Task: estimate the ML-r2SCAN result for amorphous Y₁₆.₃Si₁₄.₅Al₆.₃O₆₂.₉ (remark: a learned potential made the glass).
Answer: estimated gap with tail states 4.6 eV